Formula & Symmetry & Theory & Mean electron effective mass [electron masses] \\
\hline
Cd(BrO3)2 & Cc & ML-DFT-r2SCAN & 2.15 \\
K₂NaNbSe₄ & #121 & ML-r2SCAN+rVV10 & 1.07 \\
SrPbSe₂ & #166 & ML-HSE06 with spin-orbit coupling where it matters & 0.241 \\
NpVBr₆ & #12 & ML-r2SCAN+rVV10 & 6.9 \\
Sm₂NpO₆ & #12 & ML-DFT-r2SCAN & 4.0 \\
Ra₃Ga₄O₉ & #14 & ML-DFT-r2SCAN & 0.35 \\
Na₃Ce₂InS₆ & #12 & ML-HSE06 with spin-orbit coupling where it matters, over all directions & 0.86 \\
Tl3Sr2NpS6 & C2/m & ML-r2SCAN+rVV10 & 6.4 \\
Mg₈Zn₃SnTe₁₂ & #1 & ML-DFT-r2SCAN & 0.46 \\
Ag₂Ta₂(V₂O₇)₃ & #176 & ML-DFT-r2SCAN & 2.36 \\
Ag2CoCrS4 & P-3m1 & ML-r2SCAN+U & 0.66 \\
Pd₃HfO₈ & #115 & ML-DFT-r2SCAN & 0.89 \\